Surrogate-model predictions

crystal; method; work of interfacial separation [J/m²]
Cc Cu2GeSe3(010) on I-42d CuAlSe2(101); estimated r2SCAN+rVV10; 0.52
Ti₃AlC(100)/Ni₃Se₂(10-11) interface; estimated r2SCAN+rVV10; 3.15
Pd(111)/TiSi₂(001) [Fddd] interface; estimated r2SCAN+rVV10; 4.88
SnO₂(101)/RbHoSe₂(10-14) interface; estimated r2SCAN+rVV10; 0.95